Ba2 Ca3 Mg4 Ta9 [Cm] | ML-r2SCAN | highest plasma frequency 2.85 eV